P2/c YTaO4(010) on Fm-3m VH2(111) by ML-r2SCAN+rVV10 (remark: this method failed a lab check) => W_sep 0.91 J/m²
orthorhombic IrSi(010) on hexagonal BN(0001) by ML-r2SCAN+rVV10 (remark: this method failed a lab check) => W_sep 0.36 J/m²
Fd-3m Ge(100) on Pm-3m CsBr(110) by ML-r2SCAN+rVV10 (remark: this method failed a lab check) => W_sep 0.40 J/m²
P42/nmc Zn3P2(001) on Pm-3m TmIn3(111) by ML-r2SCAN+rVV10 (remark: this method failed a lab check) => W_sep 1.18 J/m²
trigonal MgBr₂(0001) on cubic BaSe(100) by ML-r2SCAN+rVV10 (remark: this method failed a lab check) => W_sep 0.22 J/m²
Pm-3m CsBr(100) on P63/mmc Sc2O2S(0001) by ML-r2SCAN+rVV10 (remark: this method failed a lab check) => W_sep 0.23 J/m²
cubic TiC(100) on marcasite-type CuSe₂(010) by ML-r2SCAN+rVV10 (remark: this method failed a lab check) => W_sep 0.83 J/m²
orthorhombic CaCl₂(010) on perovskite Ti₃AlN(110), coincidence cell 3 by ML-r2SCAN+rVV10 (remark: this method failed a lab check) => W_sep 1.27 J/m²